Values estimated by a neural network for possibly hypothetical materials:

intermetallic LaIr2Pd2 (No. 139) / ML-DFT (r2SCAN) / estimated bandgap 0.0 eV